| Formula | Symmetry | System | Theory | Remark | Result |
|---|---|---|---|---|---|
| W3Ga/a-Al2O3 gate stack | - | - | ML-r2SCAN | a learned potential made the glass; this method failed a lab check | effective workfunction Φ_eff 4.1 eV |
| BiPtGaO6 | P-31c, #163 | - | ML-r2SCAN | - | intraband plasma frequency 0.9 eV |
| a-Fe-B-Hf (12 at.% B and 10 at.% Hf, balance Fe) | - | - | ML-r2SCAN | a learned potential made the glass | density 8.7 g/cm³ |
| Tm4VBi5 | I4/m | - | ML-r2SCAN | - | room-temperature resistivity 53 μΩ-cm |
| Y4Te3Se2S2 | C2/m | - | ML-r2SCAN+rVV10 | - | valence-band hole effective mass 0.9 m_0 |
| YAl3C3 | P63/mmc, #194 | V_C | ML-DD-RSH-CAM | further charges may be stable | transition level ε(1+/0) measured from the VBM 0.6 eV |
| Ca (100) [Fm-3m] deposited on InSe (0001) [P-6m2] | - | - | ML-r2SCAN+rVV10 with HSE06 band edges | this method failed a lab check | n-type SBH 0.6 eV |
| non-crystalline W-La-O (cation ratio W:La = 92:8) | - | - | ML-r2SCAN | a learned potential made the glass | ε_s 12 |
| NbMg6Ag5 (010) surface | Cmmm, #65 | - | ML-RPBE | - | *CO adsorption energy ΔE from RPBE -0.9 eV |
| Ba2FeSnTaON2 | Pmc21, #26 | - | ML-r2SCAN | - | estimated band gap E_g 0.0 eV |
| RhLa | P4/nmm | - | ML-r2SCAN | - | intraband plasma frequency 3.4 eV |
| YMg2Ga3 (10-13) surface | P-3m1, #164 | - | ML-r2SCAN | - | workfunction 3.8 eV |